Estimated by a model fitted to DFT

Compound  Method  Remark  Ideal work of separation [J m⁻²]
Ba$_2$OTe(001) with a Sb(0001) overlayer  estimated r²SCAN+rVV10  this method failed a lab check: work of separation  0.33
Fe(110) with a hexagonal C(0001) overlayer  estimated r²SCAN+rVV10  -  0.8
P42/mnm MoO2(001) on Pnma LaBO3(101)  estimated r²SCAN+rVV10  this method failed a lab check: work of separation  1.53
Cu2ZnGeS4(110) with an YB4(001) overlayer  estimated r²SCAN+rVV10  this method failed a lab check: work of separation  1.74
Pm-3m YbIn(110) on P63/mmc Re(10-11)  estimated r²SCAN+rVV10  -  3.21
NbFeSb(100) with a Ni$_3$Sn$_4$(001) overlayer  estimated r²SCAN+rVV10  this method failed a lab check: work of separation  2.48
MgTiO$_3$(01$\bar{1}$2) with a TaTe$_2$(20$\bar{1}$) overlayer  estimated r²SCAN+rVV10  this method failed a lab check: work of separation  0.35
Hf(0001) on Al$_2$O$_3$(01$\bar{1}$2) (corundum type)  estimated r²SCAN+rVV10  this method failed a lab check: a work of adhesion's change between two substrates  2.25
Ba$_2$In$_2$O$_5$(100) with a hexagonal NbN(10$\bar{1}$0) overlayer  estimated r²SCAN+rVV10  this method failed a lab check: work of separation  1.82
Ta(100) with a MgAu(110) overlayer  estimated r²SCAN+rVV10  -  2.93
Pm-3m ZrRh3(100) on P21/m ZrTe3(001)  estimated r²SCAN+rVV10  -  2.27
AcOCl(001) with a TmN(100) overlayer  estimated r²SCAN+rVV10  -  0.37